# Approximate values from a learned model

Within ML-r²SCAN, gallium zinc titanium oxide (Ga2ZnTiO6) (space group P21/c) is found to have a predicted volume deformation potential of the minimum direct band gap of -0.79 eV.
Within ML-r²SCAN, Tl2Y2O(AsO4)2 (space group P-1) is found to have a non-SOC r2SCAN band gap of 3.60 eV.
LiVCr10PO28 (space group P21212) was studied in ML-r²SCAN+U and HSE06, where its max. longitudinal piezo coefficient e equals 0.08 C/m2.
the Mn-Fe-In compound MnFeIn2 (space group Pmmm) was studied in ML-r²SCAN, where its interband ε2 at 3 eV equals 15.8.
the La-Mg-Ga compound La3Mg2Ga4 (space group C2/m) was studied in ML-r²SCAN, where its lowest plasmon frequency equals 12.4 eV.
In5P3Te3 (space group P212121) (temp. 300 K) was studied in ML-r²SCAN+rVV10, where its phonon thermal diffusivity equals 2.34 mm²/s.
manganese vanadium arsenide (MnVAs2) (space group P21212) was studied in ML-r²SCAN, where its lowest plasmon frequency equals 19.4 eV.
the Ag-Hg-Lu compound Ag2HgLu2 (space group I4/mmm) was studied in ML-r²SCAN+rVV10, where its total magnetic moment per atom equals 0.000 μB per atom.
Cs2Y3Nb3I2O18 (space group P21) (temp. 300 K) was studied in ML-r²SCAN, where its phonon frequency at which cumulative κ_lat reaches 50% of the total equals 38.6 cm^-1.
Within ML-r²SCAN+rVV10, iron scandium telluride (FeSc2Te4) (space group C2/m) is found to have a lowest plasmon frequency of 16.8 eV.
Within ML-r²SCAN+U, Cu2AsO(PO4)2 (space group I4cm) is found to have a highest zone-centre LO frequency of 1240 cm^-1.
Within ML-r²SCAN+U, lanthanum praseodymium selenide (La2PrSe3) (space group P1) is found to have a ρ0λ product of 18.1 ×10⁻¹⁶ Ω m².